Surrogate-model predictions

Q: What does estimated r2SCAN+rVV10 give for Zr2N2S(0001)/YVO4(100)?
A: The work of separation is 1.07 J/m².

Task: estimate the estimated r2SCAN+rVV10 result for MoO3(100)/SrSb2O6(10-12).
Answer: work of separation 0.37 J/m²